Estimates, from a fitted model

For each compound: ML-estimated band gap [eV]; ML-estimated bulk modulus [GPa]
Br6Li2RbSc: 4.1 15.7
Cs0.04K0.96Zn4B3O9: 2.4 60
Cs2NiICl3: 2.3 13.4
BaCoCuS3: 1.0 54
O17Sr6Ti4Y2: 3.6 141
EuGdPO: 0.76 76
ClSSc: 3.2 28.9
Li5Al3Sn4O15: 5.0 114
BiIrTe: 0.24 128
CdSe0.34Te0.66 [No. 216]: 1.4 46.0
Ga0.02In1.98CuS3.5: 1.5 61
CoTe2Zn: 1.1 43.6
Ba2CuGaS4: 2.6 51
In0.75Ga0.25N [No. 186]: 1.3 141
CuGa5Se12Zn4: 2.0 52
Cs1.84Rb0.16TeCl6: 2.8 13.1
Bi1.5TeSb0.5O6: 2.9 84
Yb2ZnS4: 2.6 73
Ge2Li2Se5: 2.1 25.7
In1.73Sb0.27Se3: 1.6 31.6
CuO7TaTe2: 2.7 56
Cs2GePbBr6: 2.0 17.9
GeS1.92O0.08: 3.4 21.6
As3Ba3ClO10: 4.9 61